Machine-learning estimates, not calculations

ML-predicted r2SCAN+rVV10 run on YB2(10-11)/YAg(100) finished: work of interfacial separation = 2.35 J/m2
ML-predicted r2SCAN+rVV10 run on Pm-3m Cu3Au(111) on P6/mmm MgB2(10-10) finished: work of interfacial separation = 2.9 J/m2